Estimated by a model fitted to DFT

## Rh (100) (Fm-3m)/Bi2O2Se (112) (I4/mmm)
ML-estimated r²SCAN+rVV10 results
remark: this method failed a lab check: work of separation
work per unit area to separate the interface into two free surfaces: 2.14 J/m²

## PdSi (011) with a Sc (0001) overlayer
ML-estimated r²SCAN+rVV10 results
remark: this method has passed no lab check, and failed one on pairs that react
reversible work per unit area to separate the interface into two free surfaces: 3.85 J/m²

## Ni (111) (Fm-3m)/Nb3Ge (100) (Pm-3n)
ML-estimated r²SCAN+rVV10 results
work per unit area to separate the interface into two free surfaces: 3.94 J/m²

## PdTe (0001) (P63/mmc)/VB (010) (Cmcm)
ML-estimated r²SCAN+rVV10 results
work per unit area to separate the interface into two free surfaces: 3.62 J/m²

## NiPS3 (001) (C2/m)/La2GeI2 (0001) (R-3m)
ML-estimated r²SCAN+rVV10 results
work per unit area to separate the interface into two free surfaces: 0.22 J/m²

## Si2CN4 (100) (Aea2)/NaI (100) (Fm-3m)
ML-estimated r²SCAN+rVV10 results
work per unit area to separate the interface into two free surfaces: 0.48 J/m²

## Fm-3m TbAs(100) on I-42m Cu2CdGeTe4(001)
ML-estimated r²SCAN+rVV10 results
remark: this method failed a lab check: work of separation
work per unit area to separate the interface into two free surfaces: 0.67 J/m²

## Na3AgO2 (001) (Ibam)/Bi2SiO5 (100) (Cmc21)
ML-estimated r²SCAN+rVV10 results
work per unit area to separate the interface into two free surfaces: 0.68 J/m²

## Te (10-10) (P3121)/ZnSnO3 (11-20) (R3c)
ML-estimated r²SCAN+rVV10 results
work per unit area to separate the interface into two free surfaces: 0.49 J/m²

## CaZrO3 (001) with a La (001) overlayer
ML-estimated r²SCAN+rVV10 results
remark: this method failed a lab check: a work of adhesion's change between two substrates
reversible work per unit area to separate the interface into two free surfaces: 1.37 J/m²

## Ru (10-11) (P63/mmc)/InI (001) (Cmcm)
ML-estimated r²SCAN+rVV10 results
remark: this method failed a lab check: work of separation
work per unit area to separate the interface into two free surfaces: 1.66 J/m²

## Cu (110) (Fm-3m)/LaTe (100) (Fm-3m)
ML-estimated r²SCAN+rVV10 results
work per unit area to separate the interface into two free surfaces: 1.69 J/m²

## P4/nmm BiOI(001) on Cmc21 BaZnF4(110)
ML-estimated r²SCAN+rVV10 results
work per unit area to separate the interface into two free surfaces: 0.21 J/m²

## Nb2B3 (111) (Cmcm)/TaNi3 (010) (Pmmn)
ML-estimated r²SCAN+rVV10 results
work per unit area to separate the interface into two free surfaces: 4.48 J/m²

## CoB (001) (Pnma)/W (111) (Pm-3n)
ML-estimated r²SCAN+rVV10 results
work per unit area to separate the interface into two free surfaces: 5.58 J/m²

## TbAs (100) (Fm-3m)/VRh3 (100) (Pm-3m)
ML-estimated r²SCAN+rVV10 results
work per unit area to separate the interface into two free surfaces: 3.05 J/m²

## P-6m2 MoP(0001) on C2/c BiO2(100)
ML-estimated r²SCAN+rVV10 results
remark: this method failed a lab check: work of separation
work per unit area to separate the interface into two free surfaces: 3.73 J/m²

## RbDyS2 (10-14) (R-3m)/RbLuO2 (10-14) (R-3m)
ML-estimated r²SCAN+rVV10 results
work per unit area to separate the interface into two free surfaces: 0.8 J/m²

## Ca-terminated CaTiO3 (010) with a V (110) overlayer
ML-estimated r²SCAN+rVV10 results
remark: this method failed a lab check: a work of adhesion's change between two substrates
reversible work per unit area to separate the interface into two free surfaces: 1.7 J/m²

## SrAg5 (11-21) (P6/mmm)/Ho (0001) (P63/mmc)
ML-estimated r²SCAN+rVV10 results
work per unit area to separate the interface into two free surfaces: 2.35 J/m²

## PtCoO2 (0001) (R-3m)/TiGe2 (010) (Fddd)
ML-estimated r²SCAN+rVV10 results
work per unit area to separate the interface into two free surfaces: 5.32 J/m²

## Na2HgO2 (001) (I4/mmm)/PbI2 (0001) (P63mc) [4H polytype]
ML-estimated r²SCAN+rVV10 results
work per unit area to separate the interface into two free surfaces: 0.2 J/m²

## Ta6S (10-1) (C2/c)/Si2N2O (100) (Cmc21)
ML-estimated r²SCAN+rVV10 results
remark: this method failed a lab check: work of separation
work per unit area to separate the interface into two free surfaces: 3.19 J/m²

## PtSn (10-11) (P63/mmc)/Co (10-10) (P63/mmc)
ML-estimated r²SCAN+rVV10 results
work per unit area to separate the interface into two free surfaces: 3.06 J/m²

## Pd20Te7 (11-20) (R-3)/MgI2 (01-11) (P-3m1)
ML-estimated r²SCAN+rVV10 results
remark: this method failed a lab check: work of separation
work per unit area to separate the interface into two free surfaces: 0.61 J/m²

## RuO2 (110) (P42/mnm)/Cu2HgSiTe4 (001) (I-42m)
ML-estimated r²SCAN+rVV10 results
remark: this method failed a lab check: work of separation
work per unit area to separate the interface into two free surfaces: 0.83 J/m²

## Au (100) (Fm-3m)/GeTe (11-20) (R3m)
ML-estimated r²SCAN+rVV10 results
remark: this method failed a lab check: work of separation
work per unit area to separate the interface into two free surfaces: 1.4 J/m²

## I4/mmm In(110) on P6422 TaSi2(10-10)
ML-estimated r²SCAN+rVV10 results
work per unit area to separate the interface into two free surfaces: 2.03 J/m²

## PdCoO2 (0001) (R-3m)/SnSe2 (0001) (P-3m1)
ML-estimated r²SCAN+rVV10 results
remark: this method failed a lab check: work of separation
work per unit area to separate the interface into two free surfaces: 2.62 J/m²

## Nb3Au (110) (Pm-3n)/BaZnF4 (010) (Cmc21)
ML-estimated r²SCAN+rVV10 results
remark: this method failed a lab check: work of separation
work per unit area to separate the interface into two free surfaces: 1.1 J/m²

## Cu (110) (Fm-3m)/ZrO2 (101) (P42/nmc)
ML-estimated r²SCAN+rVV10 results
remark: this method failed a lab check: work of separation
work per unit area to separate the interface into two free surfaces: 1.16 J/m²

## YH2 (110) (Fm-3m)/HfB2 (10-11) (P6/mmm)
ML-estimated r²SCAN+rVV10 results
work per unit area to separate the interface into two free surfaces: 2.01 J/m²